Estimates from a network trained on simulations (not simulated directly):

Calculations on monolayer Bi₂Se₃ in contact with Ti₃C₂Cl₂ with ML-r²SCAN+rVV10 yield an unrelaxed work of separation W_sep of 0.23 J m⁻². With ML-r²SCAN+rVV10, we obtain for monolayer SnSe₂ in contact with Al (111) an unrelaxed work of separation W_sep of 4.88 J m⁻².